Surrogate-model predictions

1. wurtzite AlN, one Ca atom in place of a host Al atom immediately neighbouring the Be interstitial: ML-predicted HSE06 defect-pair binding energy for Ca_Al(0) + Be_i(+2) → Ca_Al–Be_i(+2) 0.96 eV
2. HfO2 (space group Pca21), nearest-neighbour pair of Sn at a site normally held by Hf and Y occupying one Hf site: ML-estimated HSE06 binding energy of the pair in charge state +1 0.2 eV